Machine-learning estimates, not calculations

When the Fe_Si-Se_N pair in β-Si3N4 is calculated with ML-HSE06 (remark: shallow levels aren't counted), the transition level above valence band (0/-1) is 3.01 eV. When a complex of a Fe atom occupying an Al site and an O_i interstitial in w-AlN is calculated with ML-predicted HSE06 (remark: shallow levels aren't counted), the energy of the -2/-3 transition above the valence band top is 4.63 eV. When the nearest-neighbour configuration of the Sn-on-Ga substitution and an extra Be atom between lattice sites in wurtzite GaN (P63mc) is calculated with surrogate HSE06, the complex binding energy for total charge +3 is -1.06 eV. We ran ML-estimated HSE06 on one Cu atom in an interstitial position and the Zr-on-La substitution on neighbouring sites in hexagonal La2O3 (P-3m1) (remark: shallow levels aren't counted) and found that its +2/0 ionization level above the VBM is 4.35 eV. We ran ML-predicted r2SCAN on the interstitial Au atom in the +1 charge state in GaSb (F-43m) (zinc-blende) and found that its activation energy for migration is 0.33 eV. We ran estimated HSE06 on a nearest-neighbor pair of Zn in place of one Zr atom and Re at a Hf site in HfZrO4 (Pc) (an ordered alloy) (remark: shallow levels aren't counted) and found that its transition level above valence band (+3/+2) is 0.63 eV. We ran surrogate HSE06 on the first-neighbour pair formed by Mg on the Si sublattice and a single Nb atom replacing Si in alpha-quartz SiO2 and found that its fixed-charge binding energy for Mg_Si(-2) + Nb_Si(0) → Mg_Si–Nb_Si(-2) is 0.35 eV. When a Mg_Hf substitution paired with a Mo atom occupying a Si site in HfSiO4 (I41/amd) is calculated with surrogate HSE06, the binding energy (positive if they attract) (between neutral defects) is 6.67 eV. We ran ML-estimated HSE06 on a complex of substitutional antimony on the yttrium sublattice and an oxygen vacancy in bixbyite Y2O3 and found that its energy lowering upon pairing, Sb_Y(0) + v_O(+2) → Sb_Y–v_O(+2) is 1 eV. We ran ML-predicted r2SCAN on interstitially diffusing Pd with charge 0 in WSe2 (P63/mmc) (bulk 2H) and found that its migration barrier is 1.08 eV. We ran surrogate HSE06 on substitutional O on the Al sublattice next to a Sb atom occupying an Al site in θ-Al2O3 (C2/m) (remark: shallow levels aren't counted) and found that its distance of the -1/-2 level below the conduction band is 1.53 eV. We ran surrogate r2SCAN on substitutional N on the O sublattice diffusing with a O vacancy in charge state +3 in In2O3 (Ia-3) (bixbyite) and found that its hopping barrier for long-range diffusion is 1.49 eV. When the Be_Ga-In_Ga complex in 3C-GaP is calculated with ML-estimated HSE06, the charge-conserving binding energy for Be_Ga(-1) + In_Ga(0) → Be_Ga–In_Ga(-1) is 0.05 eV. When a Cl interstitial paired with interstitial Na in diamond is calculated with ML-estimated HSE06, the association energy for Cl_i(-1) + Na_i(+1) → Cl_i–Na_i(0) is 2.26 eV. We ran ML-r2SCAN on tungsten migration by the interstitial mechanism in InGaAs2 (P-4m2) (ordered zinc-blende, charge +2) and found that its migration barrier is 0.91 eV. We ran ML-estimated HSE06 on Na at a site normally held by Zr in the first coordination shell of Ba substituting for Zr in monoclinic ZrO2 (P21/c) and found that its pair binding energy at total charge +1 is 1.78 eV. When a complex of Cl in place of one N atom and a F_i interstitial in hexagonal BN is calculated with ML-estimated HSE06, the binding energy (positive if they attract) (Cl_N(0) + F_i(-1) → Cl_N–F_i(-1)) is 1.27 eV. When silicon replacing a germanium atom paired with zinc in place of one germanium atom in rutile GeO2 is calculated with ML-HSE06, the stabilization energy of the pair in Si_Ge(0) + Zn_Ge(0) → Si_Ge–Zn_Ge(0) is 0.33 eV. We ran estimated HSE06 on vacancy-assisted Sn on Si sites (with V_Si), q = +2 in SiC (3C) and found that its energy barrier for diffusion (excluding formation) is 7.71 eV. We ran ML-HSE06 on N at an interstitial site with Al on the Hf sublattice as its nearest neighbour in polar orthorhombic HfO2 (remark: shallow levels aren't counted) and found that its E(-1/-2) − E_VBM is 3.08 eV. We ran surrogate HSE06 on a nearest-neighbor pair of an extra, interstitial K atom and Li on the Mg site in B1 MgO (remark: shallow levels aren't counted) and found that its location of ε(+1/0) above the valence band edge is 0.16 eV. When a complex of Hf replacing a Si atom and an extra, interstitial Fe atom in ZrSiO4 (I41/amd) is calculated with ML-HSE06 (remark: shallow levels aren't counted), the (+2/+1) level measured from the valence band maximum is 2.46 eV. When a vacant O site immediately neighbouring Y substituting for Zn in InGaZnO4 (P2/m) (an ordered alloy) is calculated with ML-estimated HSE06 (remark: shallow levels aren't counted), the transition level below conduction band (+3/+1) is 0.8 eV. When a complex of an O_Si substitution and Se at a Si site in silicon is calculated with ML-estimated HSE06, the binding energy with the Fermi level at the valence band's top is 1.49 eV.